{"formula": "R-3m YOF(01-12) on P-1 HfZrO4(101) [baddeleyite (-101)]", "xc": "ML-r2SCAN+rVV10", "remark": "this method failed a lab check", "W_sep [J m-2]": 1.93}